Machine-learning estimates for real and hypothetical materials (not simulated directly)

Calculations on orthorhombic ordered Mg0.5Cd0.5S (#26) with ML-r2SCAN+rVV10 yield a phonon contribution to the Helmholtz free energy (T = 1000 K) of -357 meV per atom.

With ML-r2SCAN+rVV10, we obtain for NaCrVSe4 (Pm) a phonon contribution to the Helmholtz free energy (T = 1000 K) of -408 meV per atom.

With ML-r2SCAN+rVV10, we obtain for monoclinic Ba3Ge2Bi2 (#11) a phonon contribution to the Helmholtz free energy (T = 1000 K) of -565 meV per atom.

Calculations on tetragonal YOBr (#129) with ML-DFT-r2SCAN yield a phonon contribution to the Helmholtz free energy (T = 1000 K) of -336 meV per atom.